Surrogate-model predictions

1. monoclinic hafnia (space group P21/c, No. 14), W substitutional on Hf next to a W substitutional on Hf: surrogate HSE06 hybrid DFT binding energy Eb (Fermi level at the host's own trapped hole's level, energy cost of separating the pair) -0.59 eV